These notes report only estimates from a machine-learned model of what the named methods would give, not calculations or measurements. Some random noise has been added.

The binding energy (energy released when two neutral defects form a neutral pair) obtained with ML-predicted HSE06 for the nearest-neighbour pair of Cu substituting for N and Sn occupying one N site in orthorhombic Si2N2O is 1.30 eV.
We report the ML-predicted HSE06 binding energy (drop in energy from two distant neutral defects to one neutral pair) for Ca at a site normally held by Ga and F substituting for P side by side in GaP as 3.71 eV.
The ML-predicted r2SCAN prediction for the interfacial work of separation of the Nb(110)-on-β-YF3-type YF3(010) interface carrying 1.3e15 Si atoms per square centimetre (remark: not checked against measurements) is about 0.1 J/m².
The work of separation (relaxed, with the impurity staying on whichever surface gives the lower energy) obtained with ML-predicted r2SCAN+rVV10 for a film of Au(111) on Pd-ended PdCoO2(0001) (delafossite structure) with H at 12.5 atoms per nm² at the interface (remark: this method has passed no lab check, and failed one on pairs that react) is 2.0 J/m².
The cluster binding energy (isolated neutral vacancy and dopants minus the neutral cluster) obtained with ML-predicted HSE06 for a monovacancy with three Ge and one Mg substituted in its first shell in Si is about 4.19 eV.
We report the ML-predicted r2SCAN+rVV10 work of separation for TiN(001) bonded to WC-ended ζ-Fe2N-type W2C(110) with O at a dose of 7.5e14 cm^-2 in between (remark: this method has passed no lab check, and failed one on pairs that react) as about 1.5 J/m².
The value we adopt for the ML-predicted r2SCAN work of separation of the Cr(110)/NbB(111) (CrB structure) interface with Cl at a coverage of 0.80 ML (remark: not checked against measurements) is about 1.73 J/m2.
Next is the As2InV cluster in Si (Fd-3m), where ML-predicted HSE06 puts the total neutral-cluster binding energy at 5.6 eV.
